Approximate values: calculated results with some random noise added.

What does approximate r2SCAN give for the E(0/+1) - E_VBM of C on N's site in wurtzite AlN (P63mc)? 0.15 eV.
The approximate HSE06 value of the E(0/+1) - E_VBM for the Ge-N pair (Ge_{Al}–N_{i}) in AlN is 2.25 eV.
With the approximate HSE06 functional, the E(0/+1) - E_VBM for B on Si's site next to interstitial O in β-Si3N4 (P63/m) (remark: B_Si–O_i(+1) can rearrange into a lower defect; B_Si–O_i(0) can rearrange into a lower defect; B_Si–O_i can rearrange into a lower defect) works out to 0.21 eV.
Using approximate r2SCAN, we find that the E(-1/0) - E_VBM for the Zr-vacancy pair (Zr_{Ga}–Vac_{O}) in beta-Ga2O3 (remark: at or just beyond a band edge in HSE06) is about 4.28 eV.
Property: E(0/+1) - E_VBM; system: the N-Si pair (N_{O}–Si_{Al}) in alpha-Al2O3; approximate PBE0 value: about 2.07 eV.
Density functional theory with approximate r2SCAN puts the E(+1/+2) - E_VBM for the Si-O pair (Si_{Ga}–O_{i}) in InGaZnO4 (P2/m, no. 10, an ordered alloy) at -0.04 eV.
The entry for As on Si's site next to interstitial C in 4H-SiC (P63mc) records the approximate HSE06 E(+2/+3) - E_VBM as about 0.69 eV.
Question: For Mo on W's site next to N on Se's site in 2H-WSe2 (P63/mmc) (remark: at or just beyond a band edge in HSE06), what is the E(0/+1) - E_VBM in approximate r2SCAN? Answer: about -0.4 eV.
